Predictions of a model fitted to DFT for possibly hypothetical materials (not first-principles results):

At the ML-DFT (r2SCAN) level, hexagonal FeMnNi (P6<sub>3</sub>/mcm) shows an imaginary permittivity ε″ at 633 nm of 23.1. According to ML-r2SCAN+rVV10, monoclinic BiCuTe (C2/m) has an imaginary permittivity ε″ at 633 nm of 20.6.